Estimates, from a fitted model

# ML-estimated highest optical phonon frequency [cm⁻¹]; ML-estimated linear thermal expansion coefficient [10⁻⁶/K]; ML-estimated Debye temperature [K]; ML-estimated bulk modulus [GPa]
hexagonal Co(BrO3)3 (P63, no. 173) = 924 28.1 252 25.5
Y3InNi intermetallic = 198 13.4 240 60
Cs6Zr3Te2I26 = 197 36.0 98.9 9.6
rhombohedral aluminum lanthanum telluride (AlLaTe3) (R-3m, no. 166) = 310 14.9 181 36.8
Rb2Al8W intermetallic = 361 18.1 318 51
RbV(SiTe3)3 = 471 18.4 138 18.4
lithium strontium oxide (LiSrO2) = 616 17.1 445 81
lutetium magnesium zirconium oxide (Lu2MgZrO6) = 716 8.3 467 161
K3Rb2Mo2NO11 = 1201 34.5 244 28.0
MgH4SeO6 = 2953 20.3 416 35.1
Ba2CaAsO6 = 768 10.8 453 124
barium manganese ruthenium oxide (Ba2MnRuO6) = 705 11.6 383 126
neodymium tin oxide (NdSnO) = 429 14.8 243 71
HfRu3 intermetallic = 205 9.0 365 237
K2Si3CuO8 = 1133 12.3 427 53
samarium iridium oxide (SmIrO3) = 636 7.3 364 201